These calculated values have been blurred a little, so none is exact

According to approximate DFT-HSE06, S on O's site next to S on O's site in monoclinic HfO2 (P21/c) (remark: a level of S_O–S_O may be missing) has a pairing energy ((S(O)–S(O))⁰ formed from S(O)⁰ + S(O)⁰, > 0 is attractive) of 0.02 eV.